These calculated values have been blurred a little, so none is exact.

System: Al for Si in plane 2 (site 3, with 4 Si as neighbours) at a contact of amorphous Ti0.33Si0.67 on Si, sample 1; functional: approximate r2SCAN (VASP, relaxed); shift in the Schottky barrier for electrons: about 0.1 eV.
The approximate r2SCAN (Ansatz, on VASP's structure) value of the shift in the Schottky barrier for electrons for P for Si in the film (site 13, with 6 Ti and 1 Si as neighbours) at a contact of amorphous Ti0.50Si0.50 on Si, sample 8 is about 0.0 eV.
If you need the shift in the Schottky barrier for electrons for substitutional S on Si site 3 (1 Hf and 4 Si neighbors) in layer 1 of the a-Hf0.50Si0.50/Si interface (sample 4), approximate HSE06 with spin–orbit coupling gives 0.06 eV.
Approximate HSE06 with spin–orbit coupling shift in the Schottky barrier for electrons for Al for Si in plane 4 (site 1, with 4 Si as neighbours) at a contact of amorphous Mo0.33Si0.67 on Si, sample 1: 0.70 eV.
Approximate HSE06 with spin–orbit coupling shift in the Schottky barrier for electrons for P for Si in plane 2 (site 2, with 3 Ge and 1 Si as neighbours) at a contact of amorphous Ti0.50(Si,Ge)0.50 on Si0.5Ge0.5, sample 11: about -0.77 eV.
[approximate HSE06 (VASP, unrelaxed)] The shift in the Schottky barrier for electrons for Ga_Si at the a-Ti0.50(Si,Ge)0.50/Si0.5Ge0.5 interface (wide sample 6, layer 2, site 3, nearest neighbors: 2 Ge, 2 Si) is about 0.27 eV.
Modelling substitutional In on Ge site 4 of plane 2, with 2 Ge and 2 Si nearest neighbors, in sample 3 of an amorphous Ti0.33(Si,Ge)0.67 contact to Si0.5Ge0.5 with approximate r2SCAN (Ansatz, unrelaxed, spin orbit: False), one finds that the shift in the Schottky barrier for electrons is 0.62 eV.
Here the shift in the Schottky barrier for electrons for a-Hf0.50Si0.50/Si contact sample #4 with Si-site B in the film (site #1, neighbors 3 × Hf, 3 × Si) is given by approximate HSE06 with spin–orbit coupling as -0.3 eV.
Note on substitutional B on Si site 2 (2 Ti, 3 Ge and 2 Si neighbors) in the amorphous Ti0.50(Si,Ge)0.50 contact layer on Si0.5Ge0.5 (sample 1): shift in the Schottky barrier for electrons with approximate r2SCAN (VASP, relaxed) is about 0.11 eV.
For substitutional Ga on Si site 3 (4 Ti and 2 Si neighbors) in layer 1 of the a-Ti0.50Si0.50/Si interface (sample 14), the shift in the Schottky barrier for electrons at the approximate r2SCAN (VASP, unrelaxed) level of theory is 0.2 eV.
Applied to wide sample 7 of the contact of amorphous Ti0.50Si0.50 on silicon with Si replaced by S at plane 3, site 1 (4 Si neighbours), approximate r2SCAN (VASP, unrelaxed) gives the shift in the Schottky barrier for electrons as about -0.5 eV.
